Rough figures, taken from calculations and perturbed at random

{"formula": "alpha-Al2O3", "sg": "R-3c", "case": "substitutional Ca on the Al site as a nearest neighbour of a single N atom replacing O", "xc": "approximate HSE06", "energy lowering upon pairing, Ca_Al(-1) + N_O(+1) → Ca_Al–N_O(0) [eV]": 0.97}
{"formula": "rutile GeO2", "sg": "P42/mnm", "case": "As_Ge substitutional defect and a single F atom replacing O on neighbouring sites", "xc": "approximate HSE06", "energy lowering upon pairing, As_Ge(-1) + F_O(+1) → As_Ge–F_O(0) [eV]": 1.14}
{"formula": "tungstenite (WS2)", "sg": "P63/mmc", "case": "C_S substitutional defect immediately neighbouring the S vacancy", "xc": "approximate HSE06", "neutral binding energy [eV]": 1.46}
{"formula": "wurtzite GaN", "case": "nearest-neighbor pair of a H interstitial and a Li atom occupying a Ga site", "xc": "approximate HSE06", "binding energy with pair and constituents neutral [eV]": 4.19}
{"formula": "monoclinic HfO2", "case": "N at a site normally held by O next to the Al_Hf substitutional defect", "xc": "approximate HSE06", "energy gain upon Al_Hf(-1) + N_O(+4) → Al_Hf–N_O(+3) [eV]": 2.81}
{"formula": "monoclinic ZrO2", "case": "Cl substituting for O as a nearest neighbour of a single N atom replacing O", "xc": "approximate HSE06", "binding energy evaluated at the conduction band's bottom [eV]": 0.21}
{"formula": "4H-SiC", "case": "interstitial C next to interstitial O", "xc": "approximate HSE06", "neutral binding energy [eV]": 2.4}
{"formula": "HfZrO4", "sg": "Pc", "case": "C on the O sublattice paired with one Ga atom in place of a host Hf atom at nearest-neighbour distance, an ordered alloy", "xc": "approximate HSE06", "neutral binding energy [eV]": 4.17}
{"formula": "beta-Si3N4", "case": "B on the Si sublattice as a nearest neighbour of P at a site normally held by Si", "xc": "approximate HSE06", "binding energy (positive if they attract) (B_Si(0) + P_Si(+1) → B_Si–P_Si(+1)) [eV]": 0.13}
{"formula": "zinc-blende CdTe", "case": "Te vacancy next to a vacancy on the Te site", "xc": "approximate HSE06", "energy lowering upon pairing, v_Te(0) + v_Te(0) → v_Te–v_Te(0) [eV]": 0.36}
{"formula": "monoclinic Ga2O3", "case": "nearest-neighbour pair of the Ga monovacancy and the H_i defect", "xc": "approximate HSE06", "remark": "v_Ga–H_i(+2) can rearrange into a lower defect; the host may rearrange around v_Ga–H_i(+2); v_Ga–H_i can rearrange into a lower defect; v_Ga(+1) can rearrange into a lower defect; the host may rearrange around v_Ga(+1); v_Ga can rearrange into a lower defect", "energy gain upon v_Ga(+1) + H_i(+1) → v_Ga–H_i(+2) [eV]": 1.17}
{"formula": "diamond-cubic Ge", "case": "B on Ge's site next to B on Ge's site", "xc": "approximate HSE06", "fixed-charge binding energy for B_Ge(-1) + B_Ge(-1) → B_Ge–B_Ge(-2) [eV]": -0.77}